{"compound": "rhombohedral Na3In3TcWO11", "space_group": "R-3m", "method": "ML-HSE06", "ε_inf": 4.01}
{"compound": "CoSi3 on amorphous HfO2", "method": "ML-r²SCAN", "remark": "a learned potential made the glass; this method failed a lab check", "effective work function [eV]": 3.83}
{"compound": "orthorhombic ZnHfN2", "space_group": "Pna2_1", "system": "N(Hf)", "method": "ML-r2SCAN with HSE06 band edges", "remark": "further charges may be stable", "(0/-1) CTL above the VBM [eV]": 2.18}
{"compound": "monoclinic MgP2", "space_group": "C2/c", "system": "O(P)", "method": "ML-HSE06", "remark": "further charges may be stable", "(+1/0) CTL above the VBM [eV]": 0.72}
{"compound": "K2CaZrF8", "space_group": "I-4", "method": "ML-r²SCAN", "valence-band hole effective mass [mₑ]": 19.2}
{"compound": "orthorhombic Co3Zr2H", "space_group": "Imm2", "system": "(0 1 0) surface", "method": "ML-r²SCAN", "surface formation energy [J/m2]": 1.90}
{"compound": "RbKSn2Sb2", "space_group": "P3m1", "method": "ML-r2SCAN and r2SCAN+rVV10", "ε(0)": 12.5}
{"compound": "tetragonal CLi2ON4", "space_group": "P4_12_12", "method": "ML-r2SCAN+rVV10", "predicted bandgap [eV]": 4.49}
{"compound": "cubic TaInAl", "space_group": "F-43m", "method": "ML-G0W0 with spin-orbit coupling", "predicted bandgap [eV]": 0.30}
{"compound": "hexagonal K6PbO4", "space_group": "P6_3mc", "system": "(10-10) surface, from the bulk band edges", "method": "ML-r²SCAN", "E_vac − E_VBM [eV]": 1.93}
{"compound": "Pd3P on InGaP2(110)", "method": "ML-r²SCAN", "interfacial energy per unit area (γ_int) [J/m2]": 0.48}
{"compound": "interface of GaAs with Al0.6875In0.3125P, strained to In0.625Al0.375P (001)", "method": "ML-HSE06 + spin-orbit coupling", "remark": "this method failed a lab check", "conduction-band edge of In0.3125Al0.6875P above that of GaAs [eV]": 0.09}
{"compound": "monoclinic LaYMnO4", "space_group": "Cm", "system": "(0 1 0) surface, from the bulk band edges", "method": "ML-r²SCAN", "E_vac − E_VBM [eV]": 3.59}
{"compound": "CoSn2 on Cd2SeTe(110)", "method": "ML-r²SCAN", "interfacial energy per unit area (γ_int) [J/m2]": 0.51}
{"compound": "Li2PbGeS3", "space_group": "I4122", "method": "ML-r²SCAN", "remark": "without LO-TO splitting", "highest Γ-point phonon frequency [cm⁻¹]": 354}
{"compound": "cubic GdPd7O12", "space_group": "Im-3", "system": "neutral V(O), in the oxygen-rich limit", "method": "ML-r2SCAN+U", "formation energy E_f [eV]": 2.01}
{"compound": "CaPt on an amorphous HfO2 substrate, interfacial oxygen 2 nm⁻²", "method": "ML-r²SCAN", "remark": "a learned potential made the glass; this method failed a lab check", "effective work function [eV]": 3.67}
{"compound": "monoclinic Pr3Si2S8I", "space_group": "C2/c", "system": "temp. 300 K", "method": "ML-r²SCAN", "lattice contribution to thermal conductivity in the isotopically pure limit [W/(m K)]": 0.99}
{"compound": "Si0.89Sr0.11OxNy glass (N/(N+O) = 0.16)", "method": "ML-r²SCAN", "remark": "a learned potential made the glass", "E_form [eV atom⁻¹]": -2.61}
{"compound": "SrGeB2O6", "space_group": "R3c", "method": "ML-r²SCAN", "bulk modulus K [GPa]": 133}
{"compound": "interface of SrZrO3 with CaHfO3, strained to PbZrO3 (001)", "method": "an ML model of a dielectric-dependent hybrid + spin-orbit coupling", "remark": "this method failed a lab check", "valence-band edge of SrZrO3 above that of CaHfO3 [eV]": -0.11}
{"compound": "Pd3Al on an amorphous SiO2 substrate", "method": "ML-r²SCAN", "remark": "a learned potential made the glass", "unrelaxed interfacial separation energy per unit area [J/m2]": 0.37}
{"compound": "Te48S36Ga16 glass", "method": "ML-r2SCAN+rVV10", "remark": "a learned potential made the glass", "mass density [g/cc]": 4.64}
{"compound": "MgGa2SiN4", "space_group": "Pmn21", "system": "temperature: 300", "method": "ML-r²SCAN", "Tr(κL)/3 of the isotopically pure material at 300 K (BTE, r2SCAN functional) [W/(m K)]": 87}